{"formula": "AcBO5Si", "sg": "I222", "xc": "ML-DFT-r2SCAN", "estimated band gap [eV]": 5.76}
{"formula": "monolayer MoS2 on WSi2(110)", "xc": "ML-r2SCAN+rVV10", "unrelaxed separation energy per unit area [J m-2]": 0.95}
{"formula": "Fe3Al(110) (Fm-3m) on a Xe(100) (Fm-3m) substrate, fit 3", "xc": "ML-r2SCAN+rVV10 with HSE06 band edges", "remark": "this method failed a lab check", "n-type Schottky barrier height [eV]": 3.24}
{"formula": "MgAg2Sn2", "sg": "Cmcm", "xc": "ML-DFT-r2SCAN", "E_f [eV per atom]": -0.02}